- amorphous titanium silicon oxide (Ti0.5Si0.5O2): ML-DFT (r2SCAN) (remark: a learned potential made the glass) formation energy -2.95 eV/atom